Machine-learning estimates, not calculations

One Al atom in place of a host Zr atom as a nearest neighbour of a single In atom replacing Zr in m-ZrO2 was studied in surrogate HSE06, where its binding energy (positive if they attract) (between neutral defects) equals 1.53 eV.
Within estimated HSE06, one Ca atom in place of a host Al atom next to the Fe_Al substitutional defect in wurtzite AlN is found to have a reaction energy gain for Ca_Al(-1) + Fe_Al(-1) → Ca_Al–Fe_Al(-2) of -0.43 eV.
S occupying one Te site next to C at a site normally held by Te in zinc-blende CdTe was studied in surrogate HSE06, where its binding energy (positive if they attract) (Fermi level at mid-gap) equals 0.01 eV.
A W_Sn substitution paired with Zn at a Sn site in rutile SnO2 was studied in estimated HSE06, where its binding energy of the 0 complex equals 2.23 eV.
The Y_B-K_i complex in bulk hexagonal BN was studied in estimated HSE06, where its association energy for Y_B(0) + K_i(0) → Y_B–K_i(0) equals 1.91 eV.
Within ML-HSE06, the first-neighbour pair formed by the Nb_Ga substitutional defect and interstitial Cl in zinc-blende GaP (F-43m) is found to have a binding energy of the pair in charge state -1 of 0.67 eV.
One H atom in an interstitial position with a vacancy on the Si sublattice as its nearest neighbour in Si2N2O (Cmc21) was studied in ML-HSE06, where its binding energy for v_Si(-1) + H_i(+1) → v_Si–H_i(0) equals 3.42 eV.
Within ML-estimated HSE06, a nearest-neighbor pair of an extra, interstitial nickel atom and an extra, interstitial carbon atom in 4H-SiC (P63mc) is found to have a binding energy of the pair in charge state +1 of 1.39 eV.
Within surrogate HSE06, interstitial Li beside a Na atom occupying a Hf site in monoclinic HfO2 (P21/c) is found to have a binding energy for E_F pinned at mid-gap of 1.47 eV.
As on La's site next to Li on Al's site in rhombohedral perovskite LaAlO3 was studied in ML-estimated HSE06, where its charge-conserving binding energy for As_La(+2) + Li_Al(0) → As_La–Li_Al(+2) equals 1.02 eV.
S on the P sublattice immediately neighbouring B on the In sublattice in zinc-blende InP was studied in ML-HSE06, where its binding energy with pair and constituents neutral equals -0.06 eV.
C substituting for As as a nearest neighbour of the Si_Al substitutional defect in zinc-blende AlAs was studied in ML-predicted HSE06, where its binding energy (positive if they attract) (C_As(-1) + Si_Al(+1) → C_As–Si_Al(0)) equals 0.51 eV.
A single C atom replacing O as a nearest neighbour of one Cu atom in an interstitial position in bixbyite In2O3 was studied in estimated HSE06, where its binding energy (attraction positive) for C_O(+2) + Cu_i(+1) + 3 e⁻ → C_O–Cu_i(0) equals 1.17 eV.
A nearest-neighbor pair of zirconium replacing a lanthanum atom and tantalum replacing a lanthanum atom in hexagonal La2O3 was studied in ML-predicted HSE06, where its binding energy of the pair in charge state +1 equals 0.3 eV.
Within estimated HSE06, substitutional F on the O sublattice paired with substitutional Ni on the Sc sublattice in cubic Sc2O3 is found to have a fixed-charge binding energy (q = 0) of 0.69 eV.
Within ML-estimated HSE06, the Cd_Zn substitutional defect paired with substitutional Ag on the Ga site at nearest-neighbour distance in InGaZnO4 (P2/m) (an ordered alloy) is found to have an equilibrium binding energy at mid-gap of 0.09 eV.
A La atom occupying a Be site next to Na replacing a Be atom in wurtzite BeO was studied in surrogate HSE06, where its binding energy (positive if they attract) (between neutral defects) equals 8.12 eV.
Within ML-estimated HSE06, substitutional Nb on the Ti site and the P_Ti substitutional defect on neighbouring sites in anatase TiO2 is found to have an energy released by the reaction Nb_Ti(+1) + P_Ti(-1) → Nb_Ti–P_Ti(0) of 0.2 eV.
An extra H atom between lattice sites adjacent to Fe occupying one Mo site in 2H-MoS2 was studied in ML-estimated HSE06, where its binding energy in the neutral charge state equals 0.05 eV.
Within ML-HSE06, the F_As-Cu_i pair in zinc-blende GaAs is found to have a fixed-charge binding energy (q = -1) of 1.58 eV.
Within estimated HSE06, the Pd-on-Si substitution as a nearest neighbour of Ge at a site normally held by Si in silicon is found to have a binding energy at E_F = the conduction band's bottom of 0.01 eV.
The S_N-F_i complex in wurtzite GaN was studied in ML-predicted HSE06, where its binding energy (positive if they attract) (S_N(+1) + F_i(+1) → S_N–F_i(+2)) equals -0.28 eV.
Within estimated HSE06, a vacant F site as a nearest neighbour of Be substituting for Ca in alpha-CaF2 is found to have a binding energy with pair and constituents neutral of 0.49 eV.
Fe on Ti's site next to Mo on Ti's site in tetragonal SrTiO3 was studied in surrogate HSE06, where its charge-neutral pair binding energy equals 2.32 eV.
The Cl_O-Cu_Al pair in α-Al2O3 was studied in ML-estimated HSE06, where its binding energy of the +1 complex equals 1.29 eV.
F on the O sublattice paired with a single N interstitial at nearest-neighbour distance in alpha-quartz GeO2 was studied in ML-estimated HSE06, where its binding energy associated with F_O(+1) + N_i(-1) → F_O–N_i(0) equals 2.69 eV.
Nb substituting for Si next to a Si_i interstitial in α-quartz SiO2 was studied in ML-HSE06, where its binding energy for all-neutral constituents equals 1.96 eV.
Within ML-estimated HSE06, the first-neighbour pair formed by the As_C substitutional defect and a single W atom replacing C in diamond is found to have a binding energy in the neutral charge state of 2.42 eV.
A nearest-neighbor pair of S substituting for O and a Br atom occupying an O site in beta-Ga2O3 (C2/m) was studied in ML-estimated HSE06, where its binding energy for Br_O(+1) + S_O(+4) → Br_O–S_O(+5) equals -0.84 eV.
Within ML-estimated HSE06, a Ca atom occupying a W site next to a Re atom occupying a W site in 2H-WSe2 (P63/mmc) is found to have an energy lowering upon pairing, Ca_W(-2) + Re_W(0) → Ca_W–Re_W(-2) of 1.04 eV.
Within ML-predicted HSE06, an Al_Zn substitution next to interstitial potassium in zincite (ZnO) is found to have a binding energy for all-neutral constituents of -0.52 eV.
Within estimated HSE06, one Ga atom in place of a host S atom adjacent to a single Se atom replacing S in tungstenite (WS2) (P63/mmc) is found to have a binding energy for Ga_S(0) + Se_S(0) → Ga_S–Se_S(0) of 0.14 eV.